A fitted model's guesses for known or invented materials (not simulated directly).

AlCr5S8 (aluminum chromium sulfide) (space group #216), (110) slab / an ML model of the study of adsorption in HSE06 (starting from r2SCAN+rVV10's structures) / ΔE_ads(CO) at the HSE06 level -0.91 eV
AuCl4O12Rb (space group #14) / ML-r²SCAN / electron effective mass m* 24.4 m_e
hexagonal Zr(10-11)/antifluorite Na2Te(111) interface / ML-r2SCAN+rVV10 with HSE06 band edges (remark: this method failed a lab check) / φBn 0.11 eV
BP (boron phosphide) (space group #216), V_{B} migration, ion charge: 3, path: the easiest / ML-r2SCAN on a learned potential's paths / barrier height for migration 3.70 eV
two-layer Nb2O5 / ML-r2SCAN+rVV10 (remark: this method failed a lab check) / W_sep 0.435 J/m²
Ir5Al3As2 (space group I4/m) / ML-r²SCAN / estimated band gap Eg 0.00 eV
HfO2(010) [Pbca]/trigonal Mg4Ta2O9(0001) / ML-r2SCAN+rVV10 with HSE06 band edges / valence band offset (HfO2 relative to Mg4Ta2O9) -0.21 eV
Mo3O18Pt2Sr2Te (space group #166) / ML-r²SCAN / average lattice thermal conductivity κL at 300 K without isotope scattering (Boltzmann transport equation, r2SCAN) 1.77 W/(m·K)
Ca2FP (space group #141) / ML-HSE / formation energy from the elements -2.28 eV atom⁻¹
amorphous La62Hf38 oxide / ML-r2SCAN+rVV10 (remark: a learned potential made the glass) / elastic modulus 96 GPa
largely disordered AlY/a-SiO2 interface / ML-r²SCAN (remark: a learned potential made the glass; this method failed a lab check) / effective workfunction Φ_eff 3.17 eV
cubic TiNiSn(100)/zircon-type ZrSiO4(100) / ML-r2SCAN+rVV10 with HSE06 band edges / valence band offset (TiNiSn relative to ZrSiO4) 4.26 eV